{"formula": "Ga5ZnFe6", "sg": "Cmmm", "xc": "ML-r2SCAN", "unscreened plasma frequency [eV]": 2.84}
{"formula": "ordered Hf0.25Zr0.75Bi", "sg": "Pmmn", "xc": "ML-r²SCAN+rVV10", "unscreened plasma frequency [eV]": 3.89}
{"formula": "Ni10BSbPt12Rh2", "sg": "P21", "xc": "an ML model of the bands' velocities (r²SCAN, with PBEsol's spin-orbit correction)", "r2SCAN plasma frequency [eV]": 2.87}
{"formula": "Ru2Ba3P4", "sg": "C2/m", "xc": "ML-r2SCAN", "unscreened plasma frequency [eV]": 2.41}